Calculated results with some random noise added

CdTe (F-43m), B migration by the interstitial mechanism, zinc-blende, charge +3
functional: approximate DFT-r2SCAN
three-dimensional migration energy: 1.38 eV

hexagonal lanthanum oxide, Be interstitial migration, q=+2
functional: approximate DFT-HSE06
remark: The lowest form's or the saddle's largest moves, in the smaller cell and then in HSE06, add up to over 0.8 Å, so HSE06's value is less sure
energy barrier for migration within the (0 0 1) plane: 0.73 eV

gallium arsenide, N interstitial migration, q=0, unpaired electrons: 1
functional: approximate DFT-HSE06
three-dimensional migration energy: 1.1 eV

2H-tungsten disulfide (P6$_{3}$/mmc), nearest-neighbor Cl$_{\mathrm{S}}$–Cl$_{\mathrm{S}}$ pair
functional: approximate DFT-HSE06
remark: Cl_S–Cl_S(+2) has its parts in two layers
trap level E$_{t}$ − E$_{v}$ (+1/+2): 1.14 eV